Surrogate-model predictions

Q: What does ML-r2SCAN+rVV10 give for P63/mmc ZrNi3(0001) on Fd-3m LaNi2(111)?
A: The interface separation energy is 3.43 J m⁻².

Task: estimate the ML-r2SCAN+rVV10 result for TiAl(101) on W2B(101) (CuAl2 structure) (remark: this method has passed no lab check, and failed one on pairs that react).
Answer: work of interfacial separation per unit area 4.47 J m⁻²